Neural-network predictions

HoInO3 (#62), (001) surface, from the bulk band edges / ML-r2SCAN (remark: 4f levels left out) / ionization energy: 5.83 eV
K3In3Si2SnO10 (#166) / ML-r2SCAN / effective mass (holes): 4.1 m_e
AgMg (110)/LaAlO3 (10−10) interface / ML-r²SCAN+rVV10 (remark: this method failed a lab check) / work of interfacial separation per unit area: 0.96 J m⁻²
germanium-tellurium-selenium-sulfur glass (44 at.% Ge, 13 at.% Te, 29 at.% Se and 14 at.% S) / ML-r²SCAN with HSE06's shift (remark: a learned potential made the glass; this method failed a lab check) / estimated Tauc gap energy ET: 0.88 eV
RbLu14In3S12 (#8), (301) surface / ML-RPBE / nitrogen adsorption energy calculated with the RPBE functional: -0.78 eV
TaN (100)–1L-GeS interface / ML-r²SCAN+rVV10 with HSE06 band edges (remark: this method failed a lab check) / electron injection barrier: 0.79 eV
SiO2 with a La3Ru metal gate / ML-r2SCAN (remark: a learned potential made the glass) / work per unit area to separate the interface without relaxation: 2.50 J m⁻²
SrMgGa3TcRu (P1) / ML-HSE06 / estimated electronic band gap: 0.00 eV
In2AlAsP2 (#166) / ML-HSE06 / estimated electronic band gap: 1.27 eV
Hf3Mg3Sc4Ni2 (#38) / ML-r2SCAN / plasma frequency: 2.21 eV
PdZr2S4 (Cm) / ML-r2SCAN / effective mass (holes): 0.70 m_e
HfO2 with a largely disordered PtY metal gate / ML-r2SCAN (remark: a learned potential made the glass) / work per unit area to separate the interface without relaxation: 3.70 J m⁻²
KIn2Bi2 (#187), (20-21) surface / ML-r2SCAN / ΔE_ads(CO) at the r²SCAN level: -0.24 eV
NiSi2 (111)–1L-WSSe (Se side down) interface / ML-r²SCAN+rVV10 / energy per unit area to separate the interface into unrelaxed slabs: 0.36 J m⁻²
β-Ga2S3/β-Al1.25In0.25Ga0.5O3 on β-Al1.25In0.25Ga0.5O3(010) / an ML model of a dielectric-dependent hybrid+SOC (remark: this method failed a lab check) / conduction-band offset (second layer minus the first layer): 0.71 eV
germanium-silicon-tellurium glass (30 at.% Ge, 15 at.% Si and 55 at.% Te) / ML-r²SCAN+D3 (remark: a learned potential made the glass) / estimated band gap excluding tail states: 1.07 eV
Sm0.9Nb0.1O1.6/GaAs insulator-semiconductor interface / ML-r²SCAN with hybrid band edges (remark: a learned potential made the glass; this method failed a lab check; 4f levels left out) / electron tunneling barrier: 1.69 eV
amorphous Nb71Ge23Mg6 oxide / ML-r2SCAN (remark: a learned potential made the glass) / zero-frequency dielectric constant: 16.9
HfSiO4 with a crystalline HfNbN2 metal gate / ML-r2SCAN (remark: a learned potential made the glass; this method failed a lab check) / effective metal work function: 4.84 eV
Ge0.9375Sn0.0625/Ge0.96875Sn0.03125 on In0.4375Al0.5625As(110) / ML-HSE06+SOC (remark: this method failed a lab check) / conduction-band offset (second layer minus the first layer): -0.01 eV
Mn8Zn8Te7S8O (R3m) / ML-r²SCAN+rVV10 and HSE06 / optical permittivity ε_opt: 6.23
HfPdSn (110)/SnO (001) heterostructure / ML-r²SCAN+rVV10 with HSE06 band edges / valence-band offset (film minus the substrate): 0.11 eV
PtNb12C8Se8 (#194), (0001) surface / ML-r2SCAN / work function Φ: 5.15 eV
CaTh5Tm3 (#6) / ML-r²SCAN+rVV10 / formation energy per atom: 0.02 eV atom⁻¹
HfZr2N4 (#62) / ML-r2SCAN (remark: without LO-TO splitting) / highest phonon wavenumber at q = 0 (without LO–TO splitting): 738 cm-1
α-Ga2O3 (0001)/Zr3Au interface / ML-r2SCAN / interface energy E_int: -4.53 J m⁻²
Zn0.8125Cd0.1875S0.75Se0.25/GaAs0.8125P0.1875 on GaAs(001) / ML-HSE06+SOC (remark: this method failed a lab check) / conduction-band offset (second layer minus the first layer): 0.10 eV
HgIrPdPbF12 (#43) / ML-r²SCAN and HSE06 / optical permittivity ε_opt: 2.92
Si0.25Ge0.75/Si0.96875Ge0.03125 on Si0.71875Ge0.28125(001) / ML-HSE06+SOC (remark: this method failed a lab check) / valence-band offset (first layer minus the second layer): 0.63 eV
I-4 ZnIn2Te4(100) on Ia-3 AgSbF6(100) / ML-r²SCAN+rVV10 with HSE06 band edges / valence-band offset (film minus the substrate): 1.73 eV
La19Si12.4Zr5.1O63.5 glass / ML-r²SCAN+rVV10 (remark: a learned potential made the glass) / formation energy per atom: -3.54 eV atom⁻¹
iridium(IV) oxide (#14), Ba on the Ir site / ML-PBE0 (remark: further charges may be stable) / transition level ε(0/−) measured from the VBM: 0.38 eV